Mg2NiGa (space group P4/mmm) by ML-r2SCAN → daylight through a 10 nm film 24.6 %